Estimated by a model fitted to DFT

L10 NbIr(101) deposited on hexagonal BaAgSb(0001) by ML-r2SCAN+rVV10 (remark: this method failed a lab check: work of separation) -> work of separation 0.79 J/m2
L12 CuAu₃(100) deposited on orthorhombic Ca₂SnO₄(010) by ML-r2SCAN+rVV10 (remark: this method failed a lab check: work of separation) -> work of separation 1.53 J/m2